Q: What does ML-r²SCAN+rVV10 with HSE06 band edges give for interstitial H in Zn2CdTe3 (Cmc21) (in the growth that favours it most) (remark: further charges may be stable)?
A: The formation energy with Fermi level at valence band top (charge -1) is 3.08 eV.

Q: What does ML-r²SCAN with HSE06 band edges give for a K-for-Ba substitution in Li2BaGeS4 (P3_121, trigonal) (at the allowed chemical potentials that minimize its formation energy) (remark: further charges may be stable)?
A: The formation energy with Fermi level at valence band top (charge -1) is 1.66 eV.

Q: What does ML-r²SCAN+rVV10 with HSE06 band edges give for the H interstitial in Sr2TeMoO4 (Cmc2_1, orthorhombic) (at the allowed chemical potentials that minimize its formation energy) (remark: further charges may be stable)?
A: The formation energy with Fermi level at valence band top (charge -1) is 3.21 eV.

Task: estimate the ML-r²SCAN with HSE06 band edges result for a Rh-for-Cd substitution in CuCdGaS3 (copper cadmium gallium sulfide) (Cm, monoclinic) (at the allowed chemical potentials that minimize its formation energy) (remark: further charges may be stable).
Answer: formation energy with Fermi level at valence band top (charge -1) 2.23 eV

Q: What does ML-r²SCAN with HSE06 band edges give for a Be-for-B substitution in Sr6CaZrB6O18 (R-3, rhombohedral) (at the allowed chemical potentials that minimize its formation energy) (remark: further charges may be stable)?
A: The formation energy with Fermi level at valence band top (charge -1) is 3.64 eV.

Task: estimate the ML-r²SCAN with HSE06 band edges result for a C-for-O substitution in Y2SiO5 (P2_1/c, monoclinic) (at the allowed chemical potentials that minimize its formation energy) (remark: further charges may be stable).
Answer: formation energy with Fermi level at valence band top (charge -1) 7.32 eV

Q: What does ML-r²SCAN with HSE06 band edges give for Ba on the Bi site in BiBa2AsO6 (C2/m, monoclinic) (at the allowed chemical potentials that minimize its formation energy) (remark: further charges may be stable)?
A: The formation energy with Fermi level at valence band top (charge -1) is 1.69 eV.

Q: What does ML-r²SCAN with HSE06 band edges give for Sn on Bi's site in BiCuPdSe3 (P212121) (in the growth that favours it most) (remark: further charges may be stable)?
A: The formation energy with Fermi level at valence band top (charge -1) is 0.90 eV.

Q: What does ML-r²SCAN+rVV10 with HSE06 band edges give for Pt on the Ge site in PtGeS3 (C2/m, monoclinic) (at the allowed chemical potentials that minimize its formation energy) (remark: further charges may be stable)?
A: The formation energy with Fermi level at valence band top (charge -1) is 3.52 eV.

Task: estimate the ML-r²SCAN with HSE06 band edges result for Se vacancy in Be4Te3Se (P-4m2) (in the growth that favours it most) (remark: further charges may be stable).
Answer: formation energy with Fermi level at valence band top (charge -1) 5.66 eV

Q: What does ML-r²SCAN with HSE06 band edges give for Cl on O's site in Al3BO6 (P-1) (in the growth that favours it most) (remark: further charges may be stable)?
A: The formation energy with Fermi level at valence band top (charge -1) is 10.17 eV.

Q: What does ML-r²SCAN with HSE06 band edges give for a Ga vacancy in Zn3TlGaO6 (zinc thallium gallium oxide) (R3m, rhombohedral) (at the allowed chemical potentials that minimize its formation energy) (remark: further charges may be stable)?
A: The formation energy with Fermi level at valence band top (charge -1) is 6.68 eV.